crystal & symmetry & case & functional & E$_{form}$ [eV] \\
\hline
Ba4Ag4Si2Te9 & Pbam & neutral Ba vacancy, Ba-rich & ML-r2SCAN+rVV10 & 5.25 \\
tetragonal Ba$_{2}$YB$_{6}$ & I4/mmm, #139 & neutral missing B atom, in the boron-rich limit & ML-r2SCAN meta-GGA & 1.97 \\
orthorhombic YSi$_{3}$N$_{5}$ & P2$_{1}$2$_{1}$2$_{1}$, #19 & neutral missing Y atom, in the yttrium-rich limit & ML-r2SCAN meta-GGA & 10.59 \\
orthorhombic LiCr$_{2}$Te$_{4}$ & Imma, #74 & neutral missing Te atom, in the tellurium-rich limit & ML-r2SCAN meta-GGA & 1.43 \\
monoclinic Mg$_{8}$Mn$_{3}$Fe$_{3}$Ni$_{2}$O$_{16}$ & C2/c, #15 & neutral missing O atom, in the oxygen-rich limit & ML-r2SCAN+U & 5.49 \\
orthorhombic Li$_{2}$Po$_{3}$ & Fdd2, #43 & neutral missing Li atom, in the lithium-rich limit & ML-r2SCAN+rVV10 & 1.77 \\
triclinic Y$_{4}$TiF$_{16}$ & P$\bar{1}$, #2 & neutral missing Y atom, in the yttrium-rich limit & ML-r2SCAN meta-GGA & 16.49 \\
orthorhombic Zr$_{3}$N$_{2}$ & Immm, #71 & neutral missing N atom, in the nitrogen-rich limit & ML-r2SCAN meta-GGA & 3.95 \\